formula	symmetry	system	theory	result
Ca3O	P6322	-	ML-r2SCAN meta-GGA	bulk resistivity at room temperature 20.1 μΩ-cm
terbium chromite	Pnma, orthorhombic	at 300 kelvin	ML-r²SCAN+U	monoisotopic lattice thermal conductivity 9.6 W/(m·K)
(10-1) Ca₄LaGa₂AlO₁₀ surface	P2₁/c, monoclinic	-	ML-DFT (PBEsol)	E_surf 1.16 J m⁻²
S impurity in Ni at T = 400 K	-	-	ML-r2SCAN meta-GGA	free energy change per solute atom on segregation from the bulk to grain boundaries -1.29 eV